Estimates for ideal, clean interfaces

cubic LaRu2(110)/cubic AuZn(110) by estimated r2SCAN+rVV10 → work of separation 3.05 J/m²
cubic Mo3Ga(110)/orthorhombic LaYO3(100) by estimated r2SCAN+rVV10 (remark: this method failed a lab check: work of separation) → work of separation 2.09 J/m²
Pt(001) in contact with NbO(110) (niobium monoxide structure) by estimated r2SCAN+rVV10 (remark: this method has passed no lab check, and failed one on pairs that react) → work of separation 3.91 J/m²
CrB-type TaB(111)/MoSi2-type TaNi2(001) by estimated r2SCAN+rVV10 → work of separation 4.8 J/m²
cubic LaZn(100)/cubic ZrB12(111) by estimated r2SCAN+rVV10 → work of separation 4.18 J/m²
bcc Li(111)/hexagonal Tm(0001) by estimated r2SCAN+rVV10 → work of separation 1.53 J/m²
orthorhombic HfSi(001)/hexagonal PrBr3(10-11) by estimated r2SCAN+rVV10 (remark: this method failed a lab check: work of separation) → work of separation 0.68 J/m²
Fd-3m YPt2(100) on Pnma ZrGe(110) by estimated r2SCAN+rVV10 → work of separation 2.87 J/m²
fcc Al(110)/trigonal MgBr2(0001) by estimated r2SCAN+rVV10 (remark: this method failed a lab check: work of separation) → work of separation 0.24 J/m²
orthorhombic SiS2(010)/orthorhombic Sb2Se3(100) by estimated r2SCAN+rVV10 → work of separation 0.19 J/m²
cubic MgAg(110)/oP10-CrB4(001) by estimated r2SCAN+rVV10 → work of separation 2.64 J/m²
hexagonal HfB2(10-11)/rock-salt NaI(100) by estimated r2SCAN+rVV10 (remark: this method failed a lab check: work of separation) → work of separation 0.81 J/m²
Cmcm HfSi2(010) on C2/m Y2Si2O7(110) by estimated r2SCAN+rVV10 (remark: this method failed a lab check: work of separation) → work of separation 1.27 J/m²
cubic YPt3(100)/tetragonal CoSn2(101) by estimated r2SCAN+rVV10 → work of separation 3.18 J/m²
hexagonal TaB2(10-11)/cubic DyH2(110) by estimated r2SCAN+rVV10 → work of separation 1.92 J/m²
rock-salt LuN(100)/cubic NaBr(100) by estimated r2SCAN+rVV10 → work of separation 0.37 J/m²
orthorhombic LaGaO3(001)/cubic SrN2O6(110) by estimated r2SCAN+rVV10 → work of separation 0.71 J/m²
hexagonal HfB2(11-20)/antiperovskite Sr3BiN(100) by estimated r2SCAN+rVV10 (remark: this method failed a lab check: work of separation) → work of separation 2.17 J/m²
P4/mmm Sr2Nb5O9(001) on Pm-3m CoGa(110) by estimated r2SCAN+rVV10 → work of separation 1.69 J/m²
P-3m1 Rb2PtC2(10-10) on P21/m HfSe3(001) by estimated r2SCAN+rVV10 → work of separation 0.37 J/m²
I41/a CaZnF4(112) on P63mc CdSe(10-10) by estimated r2SCAN+rVV10 → work of separation 0.46 J/m²
fcc Ni(111)/cubic YH2(110) by estimated r2SCAN+rVV10 → work of separation 2.43 J/m²
tetragonal Ta3B2(110)/pyrite-type RuTe2(111) by estimated r2SCAN+rVV10 (remark: this method failed a lab check: work of separation) → work of separation 3.12 J/m²
Zn(0001) on Sn-ended Zr2SnC(0001) (211 MAX structure) by estimated r2SCAN+rVV10 (remark: this method has passed no lab check, and failed one on pairs that react) → work of separation 1.39 J/m²